Surrogate-model predictions

Calculations on Zr on Hf's site next to interstitial Mn in HfO2 (space group Pca21) with ML-HSE06 yield a complex binding energy (neutral defects, isolated defects minus complex) of 0.09 eV.